Crystal, Symmetry, Case, Method, Remark, Result
"cobalt-hafnium-silicon-boron metallic glass (72 at.% Co, 3 at.% Hf, 5 at.% Si and 20 at.% B)", -, -, ML-r2SCAN, a learned potential made the glass, gravimetric density 8.53 g/cm3
cubic Al7InLa8O24, #221, -, ML-r2SCAN, -, compression modulus 208 GPa
monoclinic Co8GeSb6Si9, #8, (001) facet, ML-RPBE, -, H adsorption energy (RPBE) -0.18 eV
amorphous Y51Si35Ta14 oxynitride with 23% N, -, -, ML-r2SCAN, a learned potential made the glass, estimated E_gap (incl. tail states) 3.27 eV